Estimated by a model fitted to DFT

We ran ML-predicted HSE06 on W on Hf's site next to interstitial Be in monoclinic HfO2 (P21/c) and found that its pair binding energy for a Fermi level at the host's own trapped hole's level is -0.66 eV.